Output of a DFT surrogate

[ML-DFT (r2SCAN)] Al2Hf4S(001) slab (No. 122): γ_surf = 1.63 J/m^2
[ML-DFT (r2SCAN)] amorphous Ag80Si20 oxide (remark: a learned potential made the glass): ε(0) = 14.3
[ML-r²SCAN with hybrid band edges] amorphous Ti0.7Ga0.3O1.85 on GaN (remark: a learned potential made the glass; this method failed a lab check): conduction-band edge of Ti0.7Ga0.3O1.85 above that of GaN = 0.92 eV
[ML-r²SCAN+rVV10] nickel(111)/tantalum hemicarbide (01−12) (anti-CdI2 structure) (remark: this method failed a lab check): work of interfacial separation per unit area = 4.17 J/m^2
[ML-r²SCAN+rVV10] a-SiHfAlLaON (15.7 at.% Si, 10.5 at.% Hf, 7.6 at.% Al, 6.4 at.% La, 32.3 at.% O and 27.5 at.% N) (remark: a learned potential made the glass): elastic modulus = 134 GPa
[ML-RPBE] Pd2SmSn(001) slab (No. 51): ΔE_H (RPBE) = -0.03 eV
[ML-DFT (r2SCAN)] FeO3Ta(10-12) slab (No. 164): γ_surf = 0.75 J/m^2
[ML-DD-r²SCANH with spin-orbit coupling] Cd4MnFe4Al6S20 (C2): estimated VBM–CBM gap = 2.45 eV
[ML-hybrid DFT (HSE06)] AgS4SnTi (No. 74): estimated VBM–CBM gap = 0.21 eV
[ML-r²SCAN+rVV10 with HSE06 band edges] ordered Mg0.5Cd0.5Se (No. 33), Cd antisite on the Se site, Δμ at the growth limit of lowest defect ΔHf (remark: further charges may be stable): formation energy for EF in the middle of the band gap = 2.18 eV
[ML-DFT (r2SCAN)] HgRb2S2 (No. 139): static dielectric constant κ = 5.82
[ML-r²SCAN+rVV10] nickel(111)–monolayer zirconium diselenide interface: unrelaxed work of adhesion = 1.33 J/m^2
[ML-r²SCAN+rVV10] ZrW2(100) (Fd-3m) deposited on lanthanum zirconate (110) (Fd-3m) (remark: this method failed a lab check): interface separation energy = 1.73 J/m^2
[ML-r²SCAN+rVV10] ordered GeSe0.5S0.5(001) slab (No. 11): E_vac − E_VBM = 4.98 eV
[ML-DFT (PBEsol)] Sm4In2Cu2SiTc6 (Pmm2) (remark: 4f levels left out): estimated VBM–CBM gap = 0.00 eV
[an ML model of a dielectric-dependent hybrid+SOC] barium titanate/KNb0.5Sb0.5O3, pseudomorphic on KTaO3(001) (remark: this method failed a lab check): conduction-band edge of KNb0.5Sb0.5O3 above that of BaTiO3 = 0.73 eV